Estimates, from a fitted model

For each compound: ML-estimated shear modulus [GPa]; ML-estimated bulk modulus [gigapascals]; ML-estimated highest zone-centre phonon frequency [wavenumbers]
tantalum niobium iodide Ta0.03Nb0.97I5 = 7.5 11.5 233
Ag2CdS4Ti = 13.6 51 412
Ge3O10 = 21.0 27.6 1058
aluminum copper boride AlCu2B2 = 78 158 802
rubidium indium oxide RbInO2 = 48.6 97 493
Ti3Si0.33Ge0.67C2 = 133 176 681
europium nickel iron phosphide EuNi0.1Fe1.9P2 = 56 62 381
cobalt zinc oxide Co2.83Zn0.15O4 = 81 227 667
zirconium gallium iron arsenide Zr2GaFe2As = 76 143 317
Cu2In0.13Ge0.87Se3 = 21.9 48.9 281
niobium copper nitride Nb2CuN = 80 202 624
sodium hafnium iodide NaHf3I13 = 6.9 11.9 211
CoH2 = 67 145 1327
Ge5O7SZn = 30.7 66 788
lanthanum praseodymium hydride La0.97Pr0.03H2 = 36.6 63 1033
K2Cs2TiO4 = 12.4 33.9 714